# Output of a DFT surrogate for known or invented materials (not calculations)

| Compound | Method | Minimum interfacial distance [Å] |
|---|---|---|
| P4/nmm PrSF(001) on F-43m ErNiSb(100) | ML-r2SCAN+rVV10 | 2.29 |
| Cmcm CaSO4(100) on R-3 MgPdF6(0001) | ML-r2SCAN+rVV10 | 2.12 |
| P4_2/mbc PdSe (100) on I-43d Bi4Si3O12 (100) | ML-r2SCAN+rVV10 | 2.05 |
| P6_3/mmc Ti2GaC (0001) on C2/m Al2O3 (100) | ML-r2SCAN+rVV10 | 2.20 |
| Fm-3m Ar (110) on P4/nmm SrTiN2 (001) | ML-r2SCAN+rVV10 | 3.36 |
| Fm-3m Pd (110) on Im-3 CoSb3 (110) | ML-r2SCAN+rVV10 | 2.43 |
| F-43m SiC (110) on Imma Zn2SnO4 (001) [spinel (100)] | ML-r2SCAN+rVV10 | 1.63 |
| Fm-3m Al (100) on F-43m Li2AgSb (110), fit 2 | ML-r2SCAN+rVV10 | 2.63 |
| Im-3m Nb (100) on P6_3mc MgO (10-10) | ML-r2SCAN+rVV10 | 2.15 |
| Fm-3m Cu (111) on Pn-3m Cu2O (110) | ML-r2SCAN+rVV10 | 2.11 |
| P-6m2 WC (10-10) on F-43m ThNiSn (100) | ML-r2SCAN+rVV10 | 2.01 |
| I4_1/amd MoB (001) on I4_1md NbAs (001) | ML-r2SCAN+rVV10 | 2.23 |